Estimated by a model fitted to DFT

| formula | theory | remark | work of separation (WoS) [J/m²] |
|---|---|---|---|
| tetragonal ZrO2 (100)/cubic C (100) interface | ML-r²SCAN+rVV10 | - | 1.35 |
| FeCo (110)/Ca3WO6 (10-1) interface | ML-r²SCAN+rVV10 | this method failed a lab check: work of separation | 1.69 |